Surrogate-model predictions

## Os(0001) on ReB2(10−10) (rhenium diboride structure)
ML-predicted r²SCAN+rVV10 results
remark: this method has passed no lab check, and failed one on pairs that react
interfacial cleavage energy: 5.23 J/m2

## Pnma IrSi(101) grown on P-6m2 WC(11-20)
ML-predicted r²SCAN+rVV10 results
work of separation (WoS): 3.92 J/m2

## Pm-3m CoGa(110) on P63/mmc CaIn2P2(10-10)
ML-predicted r²SCAN+rVV10 results
remark: this method failed a lab check: work of separation
work of separation (WoS): 1 J/m2

## Pm-3m HoTl(100) grown on Fm-3m Th(100)
ML-predicted r²SCAN+rVV10 results
work of separation (WoS): 2.33 J/m2

## I4/mcm Co2B(101) grown on R-3m TlBiS2(01-12)
ML-predicted r²SCAN+rVV10 results
remark: this method failed a lab check: work of separation
work of separation (WoS): 1.72 J/m2

## P-3m1 Ni2In3(0001) on R-3m YOF(0001)
ML-predicted r²SCAN+rVV10 results
remark: this method failed a lab check: work of separation
work of separation (WoS): 0.33 J/m2

## Fdd2 Y3Ge5(001) grown on Pm-3m BaZrO3(100)
ML-predicted r²SCAN+rVV10 results
remark: this method failed a lab check: work of separation
work of separation (WoS): 1.17 J/m2

## P6_3/mmc Ta3AlC2(0001) grown on C2/m TaSb2(10-1)
ML-predicted r²SCAN+rVV10 results
work of separation (WoS): 2.46 J/m2

## HfGeO4(001) covered by Pt(111)
ML-predicted r²SCAN+rVV10 results
remark: this method failed a lab check: a work of adhesion's change between two substrates
interfacial cleavage energy: 1.06 J/m2

## P63/mmc BN(0001) on I41/amd CaCrO4(100)
ML-predicted r²SCAN+rVV10 results
work of separation (WoS): 0.3 J/m2

## R-3m SrCN2(01-12) grown on Pna2_1 MgGeN2(010)
ML-predicted r²SCAN+rVV10 results
work of separation (WoS): 1.01 J/m2

## GaN(11−20) covered by Y(0001)
ML-predicted r²SCAN+rVV10 results
remark: this method failed its lab check
interfacial cleavage energy: 2.86 J/m2

## Pm-3m Ti3AlC(100) grown on Pa-3 PdAs2(100)
ML-predicted r²SCAN+rVV10 results
work of separation (WoS): 2.97 J/m2

## Nb2C(01−12) covered by Ru(0001)
ML-predicted r²SCAN+rVV10 results
remark: this method has passed no lab check, and failed one on pairs that react
interfacial cleavage energy: 4.32 J/m2

## Pm-3m PbTiO3(100) grown on I4/mmm Th2N2Te(102)
ML-predicted r²SCAN+rVV10 results
work of separation (WoS): 1.99 J/m2

## I4/mmm Pt2Si(101) on P63/mmc Zn(0001)
ML-predicted r²SCAN+rVV10 results
work of separation (WoS): 2.24 J/m2

## P4/mmm CuAu(110) grown on R-3m NiCl2(0001)
ML-predicted r²SCAN+rVV10 results
remark: this method failed a lab check: work of separation
work of separation (WoS): 0.36 J/m2

## Fm-3m NbN(100) grown on I222 Ag2BaSnS4(001)
ML-predicted r²SCAN+rVV10 results
remark: this method failed a lab check: work of separation
work of separation (WoS): 0.89 J/m2

## R-3m HgIn(11-20) grown on P4_2/mnm V8N(100)
ML-predicted r²SCAN+rVV10 results
work of separation (WoS): 2.99 J/m2

## Cmcm LaRh(001) on P-3m1 CaI2(0001)
ML-predicted r²SCAN+rVV10 results
remark: this method failed a lab check: work of separation
work of separation (WoS): 0.28 J/m2

## P63/mmc V2AlC(0001) on F-43m AlP(111)A
ML-predicted r²SCAN+rVV10 results
remark: this method failed a lab check: work of separation
work of separation (WoS): 3.24 J/m2

## R-3c NdAlO3(11-20) on Fddd Sc2Se3(001)
ML-predicted r²SCAN+rVV10 results
work of separation (WoS): 1.13 J/m2

## P-31m SrSb2O6(10-11) grown on Cmc2_1 Y3GaO6(110)
ML-predicted r²SCAN+rVV10 results
work of separation (WoS): 1.35 J/m2

## CdF2(111) covered by Pt3Sn(111)
ML-predicted r²SCAN+rVV10 results
remark: this method failed a lab check: a work of adhesion's change between two substrates
interfacial cleavage energy: 0.72 J/m2